ML estimates for materials that may not exist (not simulated directly).

When AlAs/In0.5625Ga0.4375As on In0.1875Al0.8125P(110) is calculated with ML-HSE06+SOC (remark: this method failed a lab check), the electron barrier from the first layer into the second is -0.25 eV.
We ran ML-HSE06+SOC on the InAs/Cd0.3125Mg0.6875Se0.875Te0.125 heterojunction on InAs(001) (remark: this method failed a lab check) and found that its electron barrier from the first layer into the second is 1.00 eV.
We ran ML-HSE06+SOC on the AlP/In0.0625Al0.625Ga0.3125As0.9375Sb0.0625 heterojunction on GaAs(001) (remark: this method failed a lab check) and found that its electron barrier from the first layer into the second is 0.62 eV.
We ran ML-HSE06+SOC on the GaAs/Si0.4375Ge0.53125Sn0.03125 heterojunction on Zn0.75Cd0.25Se(001) (remark: this method failed a lab check) and found that its electron barrier from the first layer into the second is -0.09 eV.
When In0.375Ga0.625P/Al0.125Ga0.875As on GaAs(001) is calculated with ML-HSE06+SOC (remark: this method failed a lab check), the electron barrier from the first layer into the second is -0.15 eV.
We ran ML-HSE06+SOC on the In0.1875Ga0.8125As0.5625Sb0.4375/Al0.75In0.25As heterojunction on InP(001) (remark: this method failed a lab check) and found that its electron barrier from the first layer into the second is 0.46 eV.
When In0.8125Ga0.1875As/In0.1875Ga0.8125As0.25Sb0.75 on InP(001) is calculated with ML-HSE06+SOC (remark: this method failed a lab check), the electron barrier from the first layer into the second is 0.68 eV.
When the Ge0.3125Si0.6875/In0.375Al0.375Ga0.25P heterojunction on GaAs(001) is calculated with ML-HSE06+SOC (remark: this method failed a lab check), the electron barrier from the first layer into the second is 0.46 eV.
When the InAs/In0.3125Ga0.6875As0.8125P0.1875 heterojunction on GaSb(110) is calculated with ML-HSE06+SOC (remark: this method failed a lab check), the electron barrier from the first layer into the second is -0.07 eV.
When the Ga0.5625In0.4375As/Al0.5625Ga0.4375As0.375Sb0.625 heterojunction on GaSb(110) is calculated with ML-HSE06+SOC (remark: this method failed a lab check), the electron barrier from the first layer into the second is 1.10 eV.
We ran ML-HSE06+SOC on the Ge0.125Si0.875/Ge0.21875Si0.78125 heterojunction on Ge(110) (remark: this method failed a lab check) and found that its electron barrier from the first layer into the second is 0.06 eV.
When the Ga0.6875In0.3125As/In0.25Al0.75As0.8125Sb0.1875 heterojunction on GaAs(001) is calculated with ML-HSE06+SOC (remark: this method failed a lab check), the electron barrier from the first layer into the second is 0.43 eV.
When the In0.25Al0.0625Ga0.6875N/Ga0.8125In0.1875N heterojunction on Mg0.1875Zn0.8125O(0001) is calculated with ML-HSE06+SOC (remark: this method failed a lab check), the electron barrier from the first layer into the second is 0.05 eV.
We ran ML-HSE06+SOC on the AlSb0.8125As0.1875/Al0.625In0.375As heterojunction on InAs(001) (remark: this method failed a lab check) and found that its electron barrier from the first layer into the second is -0.53 eV.
When CdSe/In0.3125Al0.6875Sb on GaAs(001) is calculated with ML-HSE06+SOC (remark: this method failed a lab check), the electron barrier from the first layer into the second is 0.68 eV.
When the ZnTe/Mg0.5625Zn0.4375Te heterojunction on InAs0.25P0.75(001) is calculated with ML-HSE06+SOC (remark: this method failed a lab check), the electron barrier from the first layer into the second is -0.04 eV.
We ran ML-HSE06+SOC on the In0.8125Al0.1875As/GaP0.5As0.5 heterojunction on GaAs(110) (remark: this method failed a lab check) and found that its electron barrier from the first layer into the second is 0.50 eV.
We ran ML-HSE06+SOC on the Zn0.0625Mg0.9375S0.625Se0.125Te0.25/Ga0.875In0.125P heterojunction on In0.5625Ga0.4375As(001) (remark: this method failed a lab check) and found that its electron barrier from the first layer into the second is -0.66 eV.
We ran ML-HSE06+SOC on the GaSb/In0.1875Al0.8125P0.25Sb0.75 heterojunction on GaAs(001) (remark: this method failed a lab check) and found that its electron barrier from the first layer into the second is -0.27 eV.
We ran ML-HSE06+SOC on the Ga0.625In0.375As/In0.5Ga0.5As0.375P0.625 heterojunction on In0.4375Ga0.5625P(001) (remark: this method failed a lab check) and found that its electron barrier from the first layer into the second is 0.30 eV.
When the In0.75Al0.125Ga0.125As/CdS heterojunction on InP(110) is calculated with ML-HSE06+SOC (remark: this method failed a lab check), the electron barrier from the first layer into the second is -0.03 eV.
When the AlP0.4375As0.5625/CdSe heterojunction on InP(001) is calculated with ML-HSE06+SOC (remark: this method failed a lab check), the electron barrier from the first layer into the second is -0.60 eV.
We ran ML-HSE06+SOC on the CdS0.625Se0.1875Te0.1875/In0.1875Al0.8125As0.75Sb0.25 heterojunction on In0.375Al0.625As(001) (remark: this method failed a lab check) and found that its electron barrier from the first layer into the second is 1.02 eV.
When the Al0.6875In0.3125As/CdS0.75Se0.25 heterojunction on In0.5625Ga0.4375Sb(001) is calculated with ML-HSE06+SOC (remark: this method failed a lab check), the electron barrier from the first layer into the second is -0.41 eV.